Within ML-r2SCAN, melt-quenched amorphous Se-Ge-S (20 at.% Ge and 4 at.% S, balance Se) (remark: a learned potential made the glass) is found to have a static dielectric constant of 7.6.

Within ML-r2SCAN, melt-quenched amorphous tantalum tungsten oxide (Ta$_{0.81}$W$_{0.19}$O$_{2.595}$) (remark: a learned potential made the glass) is found to have a static dielectric constant of 17.9.

melt-quenched amorphous HfSrON (35.1 at.% Hf, 3.9 at.% Sr, 34.8 at.% O and 26.2 at.% N) was studied in ML-r2SCAN (remark: a learned potential made the glass), where its static dielectric constant equals 22.4.

Within ML-r2SCAN, melt-quenched amorphous tantalum aluminum phosphorus oxide (Al/(Ta+Al+P) = 0.26, P/(Ta+Al+P) = 0.22) (remark: a learned potential made the glass) is found to have a static dielectric constant of 10.2.

melt-quenched amorphous Hf-Zr-Si-O (cation ratio Hf:Zr:Si = 54:31:15) was studied in ML-r2SCAN (remark: a learned potential made the glass), where its static dielectric constant equals 17.6.

melt-quenched amorphous boron zirconium gallium oxide (Zr/(B+Zr+Ga) = 0.22, Ga/(B+Zr+Ga) = 0.18) was studied in ML-r2SCAN (remark: a learned potential made the glass), where its static dielectric constant equals 8.4.

melt-quenched amorphous silicon boron aluminum oxide (B/(Si+B+Al) = 0.19, Al/(Si+B+Al) = 0.19) was studied in ML-r2SCAN (remark: a learned potential made the glass), where its static dielectric constant equals 4.16.

Within ML-r2SCAN, melt-quenched amorphous yttrium germanium oxide (Ge/(Y+Ge) = 0.4) (remark: a learned potential made the glass) is found to have a static dielectric constant of 14.5.

Within ML-r2SCAN, melt-quenched amorphous germanium titanium zirconium niobium oxide (Ti/(Ge+Ti+Zr+Nb) = 0.19, Zr/(Ge+Ti+Zr+Nb) = 0.13, Nb/(Ge+Ti+Zr+Nb) = 0.03) (remark: a learned potential made the glass) is found to have a static dielectric constant of 9.6.

melt-quenched amorphous germanium yttrium phosphorus oxide (Y/(Ge+Y+P) = 0.4, P/(Ge+Y+P) = 0.08) was studied in ML-r2SCAN (remark: a learned potential made the glass), where its static dielectric constant equals 11.4.

Within ML-r2SCAN, melt-quenched amorphous calcium tin aluminum oxide (Sn/(Ca+Sn+Al) = 0.27, Al/(Ca+Sn+Al) = 0.12) (remark: a learned potential made the glass) is found to have a static dielectric constant of 13.2.

amorphous In56Zn39La5 oxide was studied in ML-r2SCAN (remark: a learned potential made the glass), where its static dielectric constant equals 15.5.